Estimates for ideal, clean interfaces

Task: estimate the ML-predicted r2SCAN+rVV10 result for Pm-3m Sc3InN(100) on P63mc BeO(10-10) (remark: this method failed a lab check: work of separation).
Answer: work of separation 1.49 J/m²

Q: What does ML-predicted r2SCAN+rVV10 give for Fm-3m PtIn2(111) on P-3m1 La2O2Se(0001) (remark: this method failed a lab check: work of separation)?
A: The work of separation is 0.71 J/m².

Q: What does ML-predicted r2SCAN+rVV10 give for the BaAg₂(121) [Imma]/Ni₂Si(001) [Pnma] interface?
A: The work of separation is 2.12 J/m².

Q: What does ML-predicted r2SCAN+rVV10 give for the Ga₂O₃(011̄2) [R3̄c]/SrSi₆N₈(010) [Imm2] interface?
A: The work of separation is 2.26 J/m².

Task: estimate the ML-predicted r2SCAN+rVV10 result for Cmcm TaB(010) on I-42d CdGeAs2(110) (remark: this method failed a lab check: work of separation).
Answer: work of separation 3.36 J/m²

Task: estimate the ML-predicted r2SCAN+rVV10 result for the Ti₂O₃(011̄2) [R3̄c]/PdCoO₂(0001) [R3̄m] interface.
Answer: work of separation 4.34 J/m²

Q: What does ML-predicted r2SCAN+rVV10 give for Cr(110) deposited on NiGe(111) (remark: this method has passed no lab check, and failed one on pairs that react)?
A: The work of separation is 3.7 J/m².

Task: estimate the ML-predicted r2SCAN+rVV10 result for Li(110) deposited on SrVO₃(110) (remark: this method has passed no lab check, and failed one on pairs that react).
Answer: work of separation 1.77 J/m²

Q: What does ML-predicted r2SCAN+rVV10 give for the Sr₃P₄(100) [Fdd2]/InP(100) [F4̄3m] interface?
A: The work of separation is 1.65 J/m².

Q: What does ML-predicted r2SCAN+rVV10 give for the SrS₂(001) [I4/mcm]/MnO(100) [Fm3̄m] interface?
A: The work of separation is 0.74 J/m².

Q: What does ML-predicted r2SCAN+rVV10 give for the CaS(100) [Fm3̄m]/ZnAs₂(100) [P2₁/c] interface?
A: The work of separation is 0.39 J/m².

Q: What does ML-predicted r2SCAN+rVV10 give for the NdSe(100) [Fm3̄m]/Tm(0001) [P6₃/mmc] interface?
A: The work of separation is 1.68 J/m².

Q: What does ML-predicted r2SCAN+rVV10 give for the PtSn₂(110) [Fm3̄m]/CaCl₂(110) [Pnnm] interface (remark: this method failed a lab check: work of separation)?
A: The work of separation is 0.27 J/m².

Q: What does ML-predicted r2SCAN+rVV10 give for the MgB₂(101̄0) [P6/mmm]/MnS(100) [Fm3̄m] interface (remark: this method failed a lab check: work of separation)?
A: The work of separation is 1.52 J/m².

Task: estimate the ML-predicted r2SCAN+rVV10 result for the TiSi(001) [Pnma]/WS₂(0001) [P6₃/mmc] interface (remark: this method failed a lab check: work of separation).
Answer: work of separation 0.57 J/m²

Q: What does ML-predicted r2SCAN+rVV10 give for Pm-3m TiRu(111) on P-3m1 Sc2C(0001)?
A: The work of separation is 3.48 J/m².